Output of a DFT surrogate for real and hypothetical materials

Q: What does ML-r2SCAN+rVV10 give for Cd2ZrCl8·6H2O [C2/c] (remark: without LO-TO splitting)?
A: The highest-frequency Γ mode without LO–TO splitting is 3758 cm^-1.

Q: What does ML-r2SCAN+rVV10 give for Hf2Cs2SbPO8 [R3] (remark: without LO-TO splitting)?
A: The highest-frequency Γ mode without LO–TO splitting is 1045 cm^-1.